Estimates, from a fitted model

ML-estimated volume per atom [Å³]
CoMnF4 is 12.4
GaH8C4F3O is 9.8
Ni2CaSi2O7 is 11.0
CuNa2SiO4 is 12.4
TaPrNaKSe5 is 29
Cr2F5O is 11.4
Ag2H3C6SBrO4 is 13.3
InAl4Ce is 21